| Formula | Space group | Functional | Formation energy [eV per atom] |
|---|---|---|---|
| Sr9Sn3O2 | P-3m1 | ML-r2SCAN+rVV10 | -1.37 |